Estimates, from a fitted model

For each compound: ML-estimated C44 [GPa]; ML-estimated total thermal conductivity [W/(m K)]; ML-estimated bulk modulus [GPa]; ML-estimated formation enthalpy [eV/atom]; ML-estimated mean atomic volume [Å^3]
AuMoNb = 70 36 211 -0.11 16.64
CaScF5 = 28 4.3 67 -4.22 13.72
ScN0.87O0.05S0.05 = 140 11 192 -2.18 11.81
AlAs2In5Sb4 = 28 3.2 53 -0.22 31.0
N3Ti2 = 160 9 262 -1.44 9.77
BaCsF3 = 14 1.5 36.6 -3.64 23.5
KPt3BrO9 = 24 3.8 56 -0.58 14.87
F3KPb = 10 1.1 33.3 -2.57 19.56
BrLiO3 = 18 1.4 30.4 -0.74 13.27
Ho0.1Ti0.9B1.97 = 230 69 239 -1.04 8.99
LuMg2 (P63/mmc) = 24 24 48.4 -0.09 25.0
Cd2Sn (Fm-3m) = 16 38 45.6 -0.01 25.6
Ag0.97Au0.03 = 46 360 106 0.00 17.07
Al0.84Li0.16 = 31 110 63 -0.07 17.46
Cu0.99Au0.01 = 76 370 141 -0.01 11.82
Ti0.82V0.18 (Im-3m) = 43 15 101 0.02 16.89
Cu2.8992Gd0.05Ga0.9088Be0.142 = 61 46 130 -0.13 12.57
GeCd2 (Fm-3m) = 26 18 59 0.01 22.8
CoTe = 44 15 81 -0.20 17.90
Cr3Sb6.3Te0.7 = 41 2.6 79 -0.15 23.1
CaClCs2F7Sn2 = 12 0.67 25.1 -2.85 21.6
NbRuTi = 60 26 207 -0.43 15.80
Ce6Tl2N3Cl11 = 19 1.1 42.2 -2.31 25.5
RbI0.6Br0.4 = 3.4 1.6 12.5 -1.84 45.7
Ca3F10Zr = 39 2.1 74 -4.18 12.71
Te12Yb = 14 5.1 27.6 -0.23 33.2
Cr2Re3 = 130 17 311 0.02 13.73
Ni2O (Pn-3m) = 52 22 181 -0.60 10.07
CaMoPbO5 = 26 1.8 44.1 -2.24 15.61
Mo2NaO9Tl3 = 15 1.0 36.0 -1.69 17.19
NiAgBr3 = 7.1 0.8 27.0 -0.63 24.3